ML-r²SCAN+rVV10 gives Pb2OClF(010) covered by Pb2ZrTiO6(110) [perovskite (100)] (remark: this method failed a lab check) a work of separation of 0.53 J/m2.
ML-r²SCAN+rVV10 predicts that Te2SO7(110) covered by CuS(0001), fit 4 (remark: this method failed a lab check) has a work of separation of 0.50 J/m2.
ML-r²SCAN+rVV10 predicts that P21/c MoO2(010) on I-42d AgGaS2(101) (remark: this method failed a lab check) has a work of separation of 0.67 J/m2.
ML-r²SCAN+rVV10 predicts that AgLaOS(001) covered by AlN(11-20) (remark: this method failed a lab check) has a work of separation of 1.30 J/m2.
ML-r²SCAN+rVV10 gives P21/c Ba2Bi2O5(100) on Pm-3m LaPd3(100) (remark: this method failed a lab check) a work of separation of 1.66 J/m2.
ML-r²SCAN+rVV10 predicts that Bi4Ge3O12(100) covered by MgGeP2(001) (remark: this method failed a lab check) has a work of separation of 1.68 J/m2.
ML-r²SCAN+rVV10 predicts that Co2MnAl(110) covered by Ca(110) (remark: this method failed a lab check) has a work of separation of 2.10 J/m2.
ML-r²SCAN+rVV10 predicts that Os(0001) covered by V6C5(0001) (remark: this method failed a lab check) has a work of separation of 6.08 J/m2.
ML-r²SCAN+rVV10 predicts that Sr3SiO(100) covered by IrP3(110) (remark: this method failed a lab check) has a work of separation of 2.04 J/m2.
ML-r²SCAN+rVV10 gives BaPdS2(110) covered by NaI(100) (remark: this method failed a lab check) a work of separation of 0.31 J/m2.
ML-r²SCAN+rVV10 predicts that Co2MnAl(100) covered by MoP(0001) (remark: this method failed a lab check) has a work of separation of 5.57 J/m2.
ML-r²SCAN+rVV10 predicts that MoO3(100) covered by Ti3Al(10-10) (remark: this method failed a lab check) has a work of separation of 4.58 J/m2.
ML-r²SCAN+rVV10 gives CuAlTe2(103) covered by NiB(010), fit 4 (remark: this method failed a lab check) a work of separation of 1.22 J/m2.
ML-r²SCAN+rVV10 gives hexagonal SrO(10-10) covered by Li3P(10-11) (remark: this method failed a lab check) a work of separation of 1.09 J/m2.
ML-r²SCAN+rVV10 gives R-3m Bi2Te2S(0001) on P212121 BaSiO3(001) (remark: this method failed a lab check) a work of separation of 0.27 J/m2.
ML-r²SCAN+rVV10 predicts that rhombohedral Al2O3(01-12) covered by Cs2GeF6(111) (remark: this method failed a lab check) has a work of separation of 0.53 J/m2.
ML-r²SCAN+rVV10 gives P63/mmc Sr(0001) on Imm2 Cu2SnTe3(010) (remark: this method failed a lab check) a work of separation of 1.78 J/m2.
ML-r²SCAN+rVV10 predicts that BaPd(010) covered by Bi2Ru2O7(111) (remark: this method failed a lab check) has a work of separation of 1.93 J/m2.
ML-r²SCAN+rVV10 predicts that Zn2SnO4(100) [spinel (110)] covered by NaF(100) (remark: this method failed a lab check) has a work of separation of 0.77 J/m2.
ML-r²SCAN+rVV10 predicts that K2O(111) covered by cubic ZrO2(111) (remark: this method failed a lab check) has a work of separation of 0.30 J/m2.
ML-r²SCAN+rVV10 predicts that orthorhombic CsPbBr3(010) covered by MgF2(110) (remark: this method failed a lab check) has a work of separation of 0.47 J/m2.
ML-r²SCAN+rVV10 predicts that Cmcm CaTi2O4(001) on I4/mcm CuAl2(101), fit 2 (remark: this method failed a lab check) has a work of separation of 1.77 J/m2.
ML-r²SCAN+rVV10 gives F-43m ScPdSb(100) on Fm-3m Au(111), fit 2 (remark: this method failed a lab check) a work of separation of 2.04 J/m2.
ML-r²SCAN+rVV10 predicts that P63/mmc Hf(10-11) on Ia-3 Dy2O3(110) (remark: this method failed a lab check) has a work of separation of 2.09 J/m2.